Estimated by a model fitted to DFT

Task: estimate the ML-predicted HSE06 result for a nearest-neighbor pair of a H_i interstitial and molybdenum in place of one indium atom in bixbyite In2O3 (remark: shallow levels aren't counted).
Answer: ε(+2/+1) referenced to the valence band edge 2.59 eV

Q: What does surrogate HSE06 give for a vacancy left by a missing Zr atom next to the Y_Hf substitutional defect in Hf0.5Zr0.5O2 in hafnia's polar orthorhombic form, with Hf and Zr in alternate (001) planes (remark: shallow levels aren't counted)?
A: The energy of the +1/0 transition above the valence band top is 0.74 eV.

Task: estimate the ML-predicted HSE06 result for Cd on the Ga site paired with a C atom at an interstitial site in wurtzite GaN [P63mc] (remark: shallow levels aren't counted).
Answer: thermodynamic charge transition level (+1/0) from the valence band 1.74 eV

Task: estimate the ML-estimated HSE06 result for the Mn_i defect with Ga at a site normally held by Si as its nearest neighbour in zinc-blende SiGe (an ordered alloy) (remark: shallow levels aren't counted).
Answer: ε(+1/0) above the valence band maximum 0.57 eV

Task: estimate the surrogate HSE06 result for an extra Fe atom between lattice sites immediately neighbouring substitutional Ba on the Hf site in monoclinic HfO2 (remark: shallow levels aren't counted).
Answer: +1/0 level, VBM-referenced 2.42 eV

Task: estimate the ML-predicted HSE06 result for the nearest-neighbour configuration of one P atom in place of a host Zn atom and the O vacancy in wurtzite ZnO (remark: shallow levels aren't counted).
Answer: E(+5/+3) − E_VBM 0.61 eV

Q: What does ML-predicted HSE06 give for Al on the Ga sublattice directly beside P on the O sublattice in β-Ga2O3 [C2/m] (remark: shallow levels aren't counted)?
A: The transition level above valence band (+5/+3) is 1.42 eV.

Q: What does estimated HSE06 give for As on Ca's site next to interstitial Cl in CaF2 [Fm-3m] (remark: shallow levels aren't counted)?
A: The transition level above valence band (+2/+1) is 2.64 eV.

Q: What does surrogate HSE06 give for Y on Ga's site next to Zr on Ga's site in zinc-blende GaP [F-43m] (remark: shallow levels aren't counted)?
A: The transition level above valence band (0/-1) is 2.15 eV.

Task: estimate the ML-predicted HSE06 result for the Cl_As-Si_B complex in zinc-blende BAs (remark: shallow levels aren't counted).
Answer: +1/0 thermodynamic level (from VBM) 1.61 eV

Q: What does ML-HSE06 give for a complex of substitutional magnesium on the lanthanum sublattice and an extra, interstitial fluorine atom in rhombohedral LaAlO3 [R-3c] (remark: shallow levels aren't counted)?
A: The ε(0/-1) − E_V is 1.1 eV.

Task: estimate the surrogate HSE06 result for Ga on O's site next to Re on Zr's site in monoclinic ZrO2 (remark: shallow levels aren't counted).
Answer: +2/+1 thermodynamic level (from VBM) 2.63 eV

Q: What does ML-HSE06 give for Re replacing a Mo atom beside a Nb_Mo substitution in 2H-MoS2 (remark: shallow levels aren't counted)?
A: The transition level for 0/-1 relative to the VBM is 1.42 eV.

Task: estimate the ML-estimated HSE06 result for a vacant Si site next to a Cr atom at an interstitial site in Si2N2O [Cmc21] (remark: shallow levels aren't counted).
Answer: position of the -2/-3 level above the VBM 5.13 eV

Q: What does surrogate HSE06 give for the F interstitial immediately neighbouring the C_i defect in θ-Al2O3 (remark: shallow levels aren't counted)?
A: The +2/+1 ionization level above the VBM is 0.92 eV.

Task: estimate the estimated HSE06 result for C on O's site next to Y on La's site in A-La2O3 (remark: shallow levels aren't counted).
Answer: +4/+2 ionization level above the VBM 2.91 eV